Estimated by a model fitted to DFT

Compound; Theory; Remark; Result
C2/m NbAs2(001) on I4/mmm La2O2Te(101); ML-predicted r2SCAN+rVV10; this method failed a lab check: work of separation; ideal work of separation (W_sep) 0.86 J m-2
LuVO4(100) on a BiPO4(10-10) substrate; ML-predicted r2SCAN+rVV10; -; ideal work of separation (W_sep) 1.44 J m-2
TbZn(111) on a Li3As(10-10) substrate; ML-predicted r2SCAN+rVV10; this method failed a lab check: work of separation; ideal work of separation (W_sep) 1.39 J m-2
Zr3GeO8(001) on a CsPbCl3(100) substrate; ML-predicted r2SCAN+rVV10; -; ideal work of separation (W_sep) 0.37 J m-2
NbPd3(101) on a Pt(111) substrate; ML-predicted r2SCAN+rVV10; -; ideal work of separation (W_sep) 5.36 J m-2
MoGe2(001) on a Nb2Se(100) substrate; ML-predicted r2SCAN+rVV10; -; ideal work of separation (W_sep) 2.52 J m-2
Fd-3m C(111) on P-3m1 HfS2(0001); ML-predicted r2SCAN+rVV10; -; ideal work of separation (W_sep) 0.68 J m-2
rock-salt NbN(100) on a PbSe(100) substrate; ML-predicted r2SCAN+rVV10; this method failed a lab check: work of separation; ideal work of separation (W_sep) 1.12 J m-2
DyH2(110) on an InP(110) substrate; ML-predicted r2SCAN+rVV10; this method failed a lab check: work of separation; ideal work of separation (W_sep) 1.24 J m-2
hexagonal MoS2(0001) on a BaPdS2(110) substrate; ML-predicted r2SCAN+rVV10; -; ideal work of separation (W_sep) 0.4 J m-2
Cu(001)/VB(111) interface; ML-predicted r2SCAN+rVV10; this method has passed no lab check, and failed one on pairs that react; separation work 3.83 J m-2
Ta(110) on a Ti5Te4(110) substrate; ML-predicted r2SCAN+rVV10; -; ideal work of separation (W_sep) 2.23 J m-2
I-42d AgGaSe2(110) on Fm-3m CaO(100); ML-predicted r2SCAN+rVV10; -; ideal work of separation (W_sep) 0.53 J m-2
LaMg2(110) on a CuAl(11-2) substrate; ML-predicted r2SCAN+rVV10; -; ideal work of separation (W_sep) 2.73 J m-2
Cu6Sn5(001) on a Sr3SiO5(100) substrate; ML-predicted r2SCAN+rVV10; this method failed a lab check: work of separation; ideal work of separation (W_sep) 1.19 J m-2
Ge(100) on a hexagonal BN(0001) substrate; ML-predicted r2SCAN+rVV10; -; ideal work of separation (W_sep) 0.29 J m-2
LaSn3(111) on a Ca3GeO(011) substrate; ML-predicted r2SCAN+rVV10; this method failed a lab check: work of separation; ideal work of separation (W_sep) 1.75 J m-2
NiB(111) on a HfRu(111) substrate; ML-predicted r2SCAN+rVV10; -; ideal work of separation (W_sep) 4.3 J m-2
SrSnO3(001) on a BAs(110) substrate; ML-predicted r2SCAN+rVV10; -; ideal work of separation (W_sep) 2.11 J m-2
SrZnO2(100) on a MgPSe3(0001) substrate; ML-predicted r2SCAN+rVV10; -; ideal work of separation (W_sep) 0.31 J m-2
BaPd(010) on a Pt2Ge(10-10) substrate; ML-predicted r2SCAN+rVV10; -; ideal work of separation (W_sep) 2.01 J m-2
Pnma Nd2S3(101) on R-3m RbNdSe2(10-11); ML-predicted r2SCAN+rVV10; -; ideal work of separation (W_sep) 0.68 J m-2
ZrTe2(0001) on an AgAlSe2(110) substrate; ML-predicted r2SCAN+rVV10; this method failed a lab check: work of separation; ideal work of separation (W_sep) 0.21 J m-2
GaSb(111)A on a SrCuAs(11-20) substrate; ML-predicted r2SCAN+rVV10; -; ideal work of separation (W_sep) 1.09 J m-2